Approximate values from a learned model for possibly hypothetical materials (not simulated directly).

ML-DFT-r2SCAN gives CaLaPd4In4 in P4/mmm, No. 123 a shear modulus of elasticity of 19.8 GPa.
ML-r2SCAN+U predicts that Mn3VCrFe4O14 in Pm has a valence-band hole effective mass of 4.1 mₑ.
ML-DFT-r2SCAN predicts that Ti6SiTe2 in P-62m, No. 189 has an enthalpy of formation of -0.60 eV/atom.
ML-DFT-r2SCAN predicts that RhInSc2 in Cmcm, No. 63 has a Drude plasma energy ħΩ_p of 3.40 eV.
ML-DFT-r2SCAN gives Ag3Pt on an a-HfSiO4 substrate (remark: a learned potential made the glass; this method failed a lab check) a gate electrode EWF of 4.38 eV.
ML-DFT-PBEsol predicts that Cr8Ni in I4/mmm, No. 139 has a bulk modulus B of 268 GPa.
ML-r2SCAN+rVV10 predicts that bilayer ThS3 (remark: this method failed a lab check) has a W_sep of 0.279 J/m^2.
ML-r2SCAN+rVV10 predicts that glassy Hf31.8Nb1.3O66.9 (remark: a learned potential made the glass) has a gravimetric density of 9.34 g/cm^3.
ML-r2SCAN+rVV10 predicts that a PtSe2 (0001)/MgO (100) junction, coincidence cell 2 (remark: this method failed a lab check) has an ideal work of separation of 0.40 J/m^2.
ML-r2SCAN+rVV10 gives the (110) surface of CuBS2 in Pna21 an ionization potential of 5.46 eV.
ML-r2SCAN, quasi-harmonic to first order gives SmCrTeO6 in P-31c a direction-averaged linear expansion coefficient αL(300 K) computed with the r2SCAN functional of 4.0 ppm/K.
ML-HSE06+SOC gives the AlP/InxAl1−xAs (x = 0.0625) interface, coherently strained to (110)-oriented Zn0.1875Mg0.8125S (remark: this method failed a lab check) a CBO (In0.0625Al0.9375As relative to AlP) of 0.18 eV.
ML-DFT-HSE06 gives Mg2PO4(110) surface in P42nm, No. 102 (from the bulk band edges) an ionization potential of 6.43 eV.
ML-r2SCAN+rVV10 with HSE06 band edges predicts that a film of Pd (111) on YTaO4 (010) has an n-SBH of 1.75 eV.
ML-r2SCAN+rVV10 gives a neutral Te vacancy in InSbTe3 in Pnma (Te-rich) a formation enthalpy of 1.39 eV.
ML-DFT-r2SCAN gives Mn2AlN3 in P-1, No. 2 a shear modulus of elasticity of 94 GPa.
ML-r2SCAN with HSE06 band edges predicts that potassium incorporated on the silicon sublattice in Hf2SiO6 in R-3m, No. 166 (remark: further charges may be stable) has a (1-/0) thermodynamic transition level above the valence band edge of 1.24 eV.
ML-r2SCAN+U predicts that SrRe4Mo4Pb3O24 in P21, No. 4 (remark: without LO-TO splitting) has a top zone-centre optical mode of 920 cm^-1.
ML-r2SCAN+rVV10 gives Mg3Hg4N2 in P-3m1, No. 164 an estimated band gap of 0.00 eV.
ML-r2SCAN+rVV10 gives amorphous Ga oxynitride with 9% N (remark: a learned potential made the glass) a Young's modulus of 120 GPa.
ML-DFT-r2SCAN predicts that Zr6PdIn in Pm-3, No. 200 has a Drude plasma energy ħΩ_p of 3.23 eV.
ML-r2SCAN+rVV10 gives K2ZnV2O7 in P-421m, No. 113 a valence-band hole effective mass of 5.5 mₑ.
ML-r2SCAN and r2SCAN+rVV10 gives uranyl fluoride (UO2F2) in R-3m, No. 166 a static relative permittivity of 6.40.
ML-r2SCAN+rVV10 gives Ba(SH)I(11-20) surface in P63mc, No. 186 a surface energy σ of 0.31 J/m^2.
ML-DFT-r2SCAN gives the (110) surface of Ti3HfN4 in Cmmm a workfunction of 3.58 eV.
ML-DFT-r2SCAN predicts that Cu with As in solid solution (700 K) has a segregation free energy at grain boundaries (ΔF_seg) of -0.59 eV.
ML-DFT-r2SCAN gives the (001) surface of Ni7Rh3 in C2/m a workfunction of 4.56 eV.
ML-DFT-r2SCAN gives Pd and Ga on each other's sites in CaPd2Ga2 in I4/mmm (charge: 0) a defect formation energy E_form of a closely spaced antisite pair of 1.02 eV.
ML-r2SCAN+rVV10 predicts that RhI2Br in C2/m, No. 12 has a valence-band hole effective mass of 1.65 mₑ.
ML-DFT-r2SCAN gives Al with F in solid solution (500 K) a segregation free energy at grain boundaries (ΔF_seg) of -0.77 eV.
ML-PBE0 predicts that Sr8Sc15AlO32 in R-3m, No. 166 has a high-frequency relative permittivity of 3.48.
ML-DFT-r2SCAN gives AcCu3Al2Ta2O12 in Pn-3 an enthalpy of formation of -2.58 eV/atom.